Compound; Method; Electron barrier [eV]
Ga(010) on Si3N4(0001) (β-silicon nitride structure); ML-r2SCAN+rVV10 with HSE06 band edges; 3.65
Si-terminated lanthanum oxyorthosilicate (010) covered by CuZn(110); ML-r2SCAN+rVV10 with HSE06 band edges; 2.31
yttrium orthovanadate (110) covered by chromium(110); ML-r2SCAN+rVV10 with HSE06 band edges; 0.36
strontium molybdate (001) covered by tantalum(110); ML-r2SCAN+rVV10 with HSE06 band edges; 0.71
rutile-type germanium dioxide (110) covered by Pt3Sn(111); ML-r2SCAN+rVV10 with HSE06 band edges; 0.73
lanthanum oxyorthosilicate (−101) covered by barium(110); ML-r2SCAN+rVV10 with HSE06 band edges; 1.29
Ag(111) on Ga2O3(01−12) (corundum structure); ML-r2SCAN+rVV10 with HSE06 band edges; 1.36
tantalum pentoxide (100) covered by ruthenium(0001); ML-r2SCAN+rVV10 with HSE06 band edges; 1.21
Os(0001) on Ta3N5(011) (pseudobrookite structure); ML-r2SCAN+rVV10 with HSE06 band edges; 0.41
4H-type silicon carbide (10−10) covered by molybdenum(110); ML-r2SCAN+rVV10 with HSE06 band edges; 1.56
BaO-terminated barium zirconate (001) covered by CuPd(110); ML-r2SCAN+rVV10 with HSE06 band edges; 2.25
barium tungstate (101) covered by niobium(110); ML-r2SCAN+rVV10 with HSE06 band edges; 1.28
baddeleyite-type hafnium oxide (111) covered by thallium(0001); ML-r2SCAN+rVV10 with HSE06 band edges; 1.31
Y(0001) on CaWO4(001) (scheelite structure); ML-r2SCAN+rVV10 with HSE06 band edges; 0.88
tungsten trioxide (001) covered by tin(100); ML-r2SCAN+rVV10 with HSE06 band edges; 0.21
lanthanum oxide (0001) covered by palladium(111); ML-r2SCAN+rVV10 with HSE06 band edges; 2.92
diamond-type carbon(110) covered by nickel(111); ML-r2SCAN+rVV10 with HSE06 band edges; 4.15
scandium disilicate (110) covered by antimony(0001); ML-r2SCAN+rVV10 with HSE06 band edges; 2.29
bixbyite-type indium oxide (110) covered by tantalum(110); ML-r2SCAN+rVV10 with HSE06 band edges; -0.61
tantalum pentoxide (100) covered by rhodium(001); ML-r2SCAN+rVV10 with HSE06 band edges; 1.36
magnesium silicon nitride (010) covered by nickel(001); ML-r2SCAN+rVV10 with HSE06 band edges; 3.03
BaO-terminated barium zirconate (001) covered by rhenium(0001); ML-r2SCAN+rVV10 with HSE06 band edges; 1.52
Sr-terminated strontium zirconate (010) covered by calcium(111); ML-r2SCAN+rVV10 with HSE06 band edges; 0.65
Al-terminated lithium aluminate (101) covered by calcium(111); ML-r2SCAN+rVV10 with HSE06 band edges; 1.88